Crystal & Symmetry & Case & Functional & Remark & Result \\
\hline
RbErS$_{2}$ (rubidium erbium sulfide) & R-3m, No. 166 & - & ML-r2SCAN+rVV10 & - & shear modulus 32 GPa \\
Cd$_{3}$Sr/amorphous HfO$_{2}$, interfacial oxygen 4.5 nm⁻² & - & - & ML-r²SCAN & a learned potential made the glass; this method failed a lab check & effective work function 4.0 eV \\
SrTc$_{2}$O$_{8}$ (strontium technetium oxide) & C2/m, No. 12 & - & ML-r²SCAN & - & electron effective mass 2.5 electron masses \\
monoclinic K3Ca2US6 & C2/m & temperature: 300 & ML-r2SCAN+rVV10 & - & mean lattice thermal conductivity with one isotope of each element at 300 K by the Boltzmann equation in r2SCAN 4 W/(m K) \\
FeIr$_{3}$ intermetallic & Pm-3m, No. 221 & (111) facet & an ML model of the study of adsorption in HSE06+D4 (starting from r2SCAN's structures) & - & adsorption energy of OH by HSE06+D4 0.1 eV \\
Os/amorphous HfSiO$_{4}$ & - & - & ML-r²SCAN & a learned potential made the glass; this method failed a lab check & effective work function 4.7 eV \\
BeAl$_{2}$SiN$_{4}$ & Pmn2$_{1}$, No. 31 & - & ML-r²SCAN & - & hole mass 1.5 m_e \\
Ca$_{3}$Al$_{2}$P$_{4}$ (calcium aluminum phosphide) & Pnna, No. 52 & - & ML-r²SCAN & without LO-TO splitting & highest zone-center phonon 441 cm⁻¹ \\
BL TaCoTe$_{3}$ & - & - & ML-r2SCAN+rVV10 & this method failed a lab check & work of separation 0.34 J/m² \\
melt-quenched amorphous strontium-aluminum-arsenic-selenium (43 at.% Sr, 7 at.% Al, 19 at.% As and 31 at.% Se) & - & - & ML-r2SCAN with HSE06's shift & a learned potential made the glass; this method failed a lab check & estimated Tauc gap 2.2 eV \\
NbPd$_{3}$(112) [I4/mmm]/RbTmO$_{2}$(0001) [R-3m] contact & - & - & ML-r2SCAN+rVV10 with HSE06 band edges & this method failed a lab check; 4f levels left out & electron barrier 4.4 eV \\
NbInCoCu$_{3}$B$_{2}$Pt$_{6}$ & C2/c, No. 15 & - & ML-r²SCAN & - & formation energy -0.3 eV per atom \\
amorphous Co75P25 oxide & - & - & ML-r2SCAN+rVV10 & a learned potential made the glass & Young's modulus 77 GPa \\
1L SnS$_{2}$/Cu$_{3}$Au(111) interface & - & - & ML-r2SCAN+rVV10 & - & unrelaxed work of separation 1.3 J/m² \\
β-AlYO3/β-Ga2O3 on β-Ga2O3(001) & - & - & an ML model of a dielectric-dependent hybrid+SOC & this method failed a lab check & hole barrier from the first layer into the second -0.1 eV \\
Ti$_{4}$Tl$_{2}$Zn$_{6}$Ge$_{3}$O$_{21}$ & Pnma, No. 62 & - & ML-HSE & - & electronic permittivity 3.7 \\